## NbTi5Ga4 [P4/mmm]
ML-r²SCAN results
formation energy: -0.40 eV per atom

## In2O3(0001) (corundum structure) with a Bi(0001) overlayer
ML-r2SCAN+rVV10 results
remark: this method failed a lab check
work of separation: 0.66 J/m²

## LaAlxGa1−xO3 (x = 0.25)/BiAlO3 (substrate: AgNbO3(001))
an ML model of a dielectric-dependent hybrid + SOC results
remark: this method failed a lab check
electron barrier from the first layer into the second: -2.14 eV

## 2L-KF(H2O)2
ML-r2SCAN+rVV10 results
remark: this method failed a lab check
work of separation: 0.563 J/m²

## β-AlGaO3/β-(InxGa1−x)2O3 (x = 0.125) (substrate: β-Al0.5Ga1.5O3(−201))
an ML model of a dielectric-dependent hybrid + SOC results
remark: this method failed a lab check
hole barrier from the first layer into the second: -0.36 eV

## VNi2 on β-Ga2O3(010)
ML-r2SCAN with HSE06 band edges results
remark: this method failed a lab check
electron barrier: 0.36 eV

## β-Al0.75In0.5Ga0.75O3/β-In0.25Ga1.75O3 on β-AlGaO3(010)
an ML model of a dielectric-dependent hybrid + SOC results
remark: this method failed a lab check
hole barrier from the first layer into the second: 0.11 eV

## Hg2Pt3O8 [Pm], (010) surface
ML-r²SCAN results
ionization energy: 6.14 eV

## amorphous Sr70Si30 oxide
ML-r2SCAN+rVV10 results
remark: a learned potential made the glass
density: 4.08 g/cm³

## Al16NiPd6Sc6 [Immm]
ML-r²SCAN results
bulk modulus: 116 GPa

## FeLa2MnO6 [P-1]
ML-r2SCAN+U and HSE06 results
electronic permittivity: 5.43

## amorphous NbSiTaOx (Nb:Si:Ta = 79:14:7)
ML-r2SCAN+rVV10 results
remark: a learned potential made the glass
Young's modulus: 64 GPa

## HfZnAs2 [I-42d]
ML-r2SCAN+rVV10 results
bulk modulus: 68 GPa

## BaMgO2 [P3121]
ML-DD-RSH-CAM with spin-orbit coupling results
estimated band gap: 6.44 eV

## CoHf2P [P21/m], (010) surface plane
ML-r²SCAN results
adsorption energy of H by r2SCAN: -1.16 eV

## WSi2N4 monolayer on an Os(0001) electrode
ML-r2SCAN+rVV10 results
unrelaxed work of separation: 0.45 J/m²